Within ML-DFT-HSE06, tetragonal SnTe$_5$Tl$_2$ (No. 140) is found to have a predicted VBM–CBM gap of 0.26 eV.
Within ML-DFT-HSE06, NiPd2Ti (P4mm) is found to have a predicted VBM–CBM gap of 0.00 eV.
Within ML-DFT-HSE06, HfV4O12 (P-421m) is found to have a predicted VBM–CBM gap of 3.53 eV.
monoclinic CdInRbSe$_3$ (No. 15) was studied in ML-DD-r2SCANH with spin-orbit coupling, where its predicted VBM–CBM gap equals 2.70 eV.